Estimated by a model fitted to DFT

## P-6c2 BaTiSi3O9(0001) covered by P63/mmc NiSb(0001)
ML-r²SCAN+rVV10 results
remark: this method failed a lab check: work of separation
work of separation: 1.48 J/m²

## P63/m PrBr3(11-20) covered by Pm-3m TiRe(100)
ML-r²SCAN+rVV10 results
remark: this method failed a lab check: work of separation
work of separation: 0.93 J/m²

## I41/amd MoB(001) on P42/mmc PtS(100)
ML-r²SCAN+rVV10 results
remark: this method failed a lab check: work of separation
work of separation: 2.19 J/m²

## P-3m1 SrMg2As2(0001) covered by P-3m1 Sm2O2S(0001)
ML-r²SCAN+rVV10 results
work of separation: 0.86 J/m²